Predictions of a model fitted to DFT for materials that may not exist

orthorhombic As1 Nb1 Ni1(210) surface (No. 62) by ML-r2SCAN => sulfur adsorption energy calculated with the r²SCAN functional -2.1 eV
orthorhombic C2 Ge1 Nb4(110) surface (No. 63) by ML-r2SCAN => hydrogen adsorption energy calculated with the r²SCAN functional -1.1 eV
monoclinic Ga1 Ni1 Pt1(001) surface (No. 12) by ML-r2SCAN => *OOH adsorption energy ΔE from r2SCAN 3.6 eV
tetragonal C2 Ge2 Ti3 Zr1(112) surface (No. 115) by an ML model of the study of adsorption in HSE06+D4 (starting from r²SCAN's structures) => HSE06+D4 adsorption energy of hydrogen -1.0 eV
tetragonal Fe4 Ge7 Zr4(100) surface (No. 139) by ML-RPBE => RPBE adsorption energy of OH -1.8 eV
hexagonal Fe1 P1 V1(112̄1) surface (No. 189) by ML-r2SCAN => hydrogen adsorption energy calculated with the r²SCAN functional -1.0 eV
monoclinic Ge1 Mn2 Sn1(111) surface (No. 4) by ML-r2SCAN => sulfur adsorption energy calculated with the r²SCAN functional -1.5 eV
monoclinic Al11 Pd1 Y1(201̄) surface (No. 12) by ML-RPBE => adsorption energy of atomic hydrogen at the GGA-RPBE level 0.0 eV
HfZr3O6 (Cmm2), (010) surface by ML-RPBE => adsorption energy of atomic carbon at the GGA-RPBE level 2.8 eV
LiCeBiSe2S2 (Imma), (010) surface by an ML model of the study of adsorption in HSE06+D4 (starting from r²SCAN+rVV10's structures) => HSE06+D4 adsorption energy of sulfur 0.5 eV
trigonal La1 O4 V1(112̄2) surface (No. 163) by ML-r2SCAN => sulfur adsorption energy calculated with the r²SCAN functional 1.0 eV
La3PtAu3 (C2/m), (001) surface by ML-RPBE => adsorption energy of atomic hydrogen at the GGA-RPBE level -0.3 eV
orthorhombic Ca3 Ga2 Ge3(151) surface (No. 63) by ML-RPBE => adsorption energy of atomic nitrogen at the GGA-RPBE level 0.0 eV
BaPd3 (Pm-3m), (111) surface by ML-RPBE => adsorption energy of atomic nitrogen at the GGA-RPBE level 0.7 eV
PrFeGe3 (Cmmm), (131) surface by ML-r2SCAN => chlorine adsorption energy calculated with the r²SCAN functional -1.9 eV
monoclinic Au4 Co7 Mg4 Mn1 Pd3 Pt1(102̄) surface (No. 10) by an ML model of the study of adsorption in HSE06+D4 (starting from r²SCAN+rVV10's structures) => HSE06+D4 adsorption energy of oxygen 0.0 eV
CaAu12 (I4/mmm), (101) surface by ML-RPBE => RPBE adsorption energy of OH -0.1 eV
monoclinic Si2 Th1 Y1(001) surface (No. 15) by ML-r2SCAN => hydrogen adsorption energy calculated with the r²SCAN functional -0.6 eV
trigonal Ba4 Pt4 Te13(101̄1) surface (No. 164) by ML-r2SCAN => *NH₃ adsorption energy ΔE from r2SCAN -0.9 eV
rhombohedral Cs4 I6 Pb1(112̄0) surface (No. 167) by an ML model of the study of adsorption in HSE06+D4 (starting from r²SCAN's structures) => HSE06+D4 adsorption energy of fluorine 1.0 eV
VBr3 (P63/mcm), (10-10) surface by ML-RPBE => adsorption energy of atomic hydrogen at the GGA-RPBE level 0.8 eV
monoclinic Cs3 Nd1 O3(101) surface (No. 12) by an ML model of the study of adsorption in HSE06+D4 (starting from r²SCAN's structures) => HSE06+D4 adsorption energy of sulfur -1.2 eV
monoclinic Ni6 Ru1 W2(100) surface (No. 12) by an ML model of the study of adsorption in HSE06 (starting from r²SCAN's structures) => carbon adsorption energy calculated with the HSE06 hybrid functional 1.8 eV
cubic Au3 Ta1 Te4(100) surface (No. 215) by ML-RPBE => adsorption energy of atomic hydrogen at the GGA-RPBE level 0.9 eV